Output of a DFT surrogate (not simulated directly).

Calculations on a neutral cobalt vacancy (V_Co) in Be₃CoSe₄ (space group P4̄3m, cubic) (Co-rich) with ML-r2SCANh yield a defect formation enthalpy ΔHf of 2.25 eV. Calculations on a (101̄1)-oriented surface of titanium arsenide (space group P6₃/mmc, hexagonal) with ML-r2SCAN+rVV10 yield an E_surf of 1.62 J m-2. Calculations on SrPd₄Ga₂ (space group Pmma, orthorhombic) with ML-DFT-r2SCAN yield a rigidity modulus of 38.8 GPa. Calculations on iodosyl sulfate (space group C2/c, monoclinic) with ML-r2SCAN and r2SCAN+rVV10 yield a high-frequency dielectric constant ε∞ of 4.85. With ML-DFT-r2SCAN, we obtain for Rb₂Cr₃As₃ (space group Amm2, orthorhombic) a rigidity modulus of 18.6 GPa. Calculations on Rb₁₂TiTl₄H₈S₆ (space group R3̄m, rhombohedral) with ML-r2SCAN+rVV10 yield a bulk modulus B0 of 17.1 GPa. Calculations on melt-quenched amorphous As₂₃Se₁₂Si₃₀Te₃₅ with ML-DFT-HSE06 (remark: a learned potential made the glass) yield an estimated bandgap energy with band tails omitted of 1.81 eV. With ML-r2SCAN+rVV10, we obtain for melt-quenched amorphous Nb₀.₆₁Bi₀.₃₉O₂.₁₁ (remark: a learned potential made the glass) a formation energy of -2.40 eV atom⁻¹. With ML-DFT-HSE06, we obtain for a nitrogen-on-thorium substitution (N_Th) in BaLaCuThS₅ (space group Fmmm, orthorhombic) (remark: further charges may be stable) an acceptor ionization energy (0/-1) of 0.62 eV. Calculations on Ta₂In₁₀Ni₉Rh₃ (space group Cmmm, orthorhombic) with ML-DFT-r2SCAN yield a plasma frequency of 3.04 eV. With ML-HSE06 with spin–orbit coupling, we obtain for In0.1875Ga0.8125As0.5625P0.4375/AlP on InP(001) (remark: this method failed a lab check) a band offset CBM(AlP) − CBM(In₀.₁₈₇₅Ga₀.₈₁₂₅As₀.₅₆₂₅P₀.₄₃₇₅) of -0.06 eV. Calculations on NiMoN₂ (space group Amm2, orthorhombic) with ML-DFT-r2SCAN yield an estimated bandgap of 0.00 eV. With ML-r2SCAN+rVV10, we obtain for K₂BaThS₄ (space group P2/m, monoclinic) a rigidity modulus of 21.8 GPa. With ML-DFT-r2SCAN, we obtain for Cu and Si on each other's sites in Ta₅Cu₄Si₄ (space group I4/m, tetragonal) (charge: 0) a swap energy ΔE_swap for two nearby atoms of 1.85 eV. Calculations on a (3 1 1̄)-oriented surface of Sb₃Rh₂ (space group C2/m, monoclinic) with ML-DFT-r2SCAN yield a work function φ of 4.67 eV. Calculations on ML h-BN on a TiC(100) electrode with ML-r2SCAN+rVV10 with HSE06 band edges (remark: this method failed a lab check) yield an n-type Schottky barrier height of 3.08 eV. With ML-DFT-r2SCAN, we obtain for MgIn₃AsSe₄ (space group P1, triclinic) an average lattice thermal conductivity κL at 300 K without isotope scattering (Boltzmann transport equation, r2SCAN) of 4.7 W/mK. With ML-DFT-r2SCAN, we obtain for Li₂Y₂Fe₃Sb₂S₇ (space group I222, orthorhombic) a hole effective mass of 2.76 m_e. Calculations on Mg on Bi's site in Bi2O2Te (space group I4/mmm) with an ML model of the study of a defect (r2SCAN, against HSE06's band edges) (remark: further charges may be stable) yield a defect formation energy at mid-gap under the most favorable growth conditions of 1.07 eV. Calculations on Tb₆Ga₂₃ (space group Fm3̄m, cubic) with ML-DFT-PBEsol yield a bulk modulus B0 of 79 GPa. With ML-r2SCAN+rVV10, we obtain for RbMgIn₆As₄P₃ (space group Pmmm, orthorhombic) a me* of 0.087 m_e. Calculations on KScHf₂Se₆ (space group P2₁, monoclinic) with ML-DFT-r2SCAN yield an estimated bandgap of 1.46 eV. Calculations on an indium-on-oxygen substitution (In_O) in tin(IV) selenite (space group P2₁/c, monoclinic) with ML-r2SCAN with HSE06 band edges (remark: further charges may be stable) yield an acceptor ionization energy (0/-1) of 3.47 eV. With ML-r2SCAN+U and HSE06, we obtain for Li₄MnO₃ (space group Pc, monoclinic) a high-frequency dielectric constant ε∞ of 3.08. Calculations on RhHfAl₂ (space group Fm3̄m, cubic) with ML-DFT-r2SCAN yield a formation energy from the elements of -0.66 eV atom⁻¹. Calculations on manganese vacancy diffusion in manganese aluminum germanide (space group P4/nmm, tetragonal) (path: the easiest) with ML-r2SCAN on a learned potential's paths yield a migration energy of 1.80 eV. With ML-DFT-r2SCAN, we obtain for HfNb₅ (space group P3̄m1, trigonal) a bulk modulus B0 of 159 GPa. With ML-r2SCAN+rVV10, we obtain for WZrSe₄ (space group Ama2, orthorhombic) an estimated bandgap of 0.34 eV. With ML-DFT-r2SCAN, we obtain for Sr2Ni3Zn2 (space group C2/m) a bulk modulus B0 of 60 GPa. With ML-DFT-r2SCAN, we obtain for Ba₂Ni₇O₁₈ (space group P1̄, triclinic) a formation energy from the elements of -1.07 eV atom⁻¹. With ML-r2SCAN+rVV10, we obtain for monolayer SnS2 on ZrSiTe a rigid work of separation of 0.23 J m-2. With ML-DFT-r2SCAN, we obtain for a dilute Cu solute in W (space group Im-3m) a dissolution energy from the elemental solute of 1.63 eV.